ML-r²SCAN+U predicts that gallium chromium oxide (Ga$_{5}$Cr$_{3}$O$_{12}$) (space group P2$_{1}$/m, no. 11) has a hole density of states mass of 9.0 m_e.
ML-r2SCAN predicts that intermetallic NiCu$_{12}$Fe$_{3}$ (space group P4/mmm, no. 123) has an interband ε2 (0.75 eV) of 52.
ML-r²SCAN+rVV10 gives Pnma YScO3(100) on F-43m InAs(100), fit 3 an interface dipole of -0.88 eV.
ML-r²SCAN, against HSE06's band edges predicts that Ni$_{\mathrm{i}}$ in GeO$_{16}$Tc$_{7}$ (space group Immm, no. 71) has a defect's deepest level, from the nearer band edge of 0.80 eV.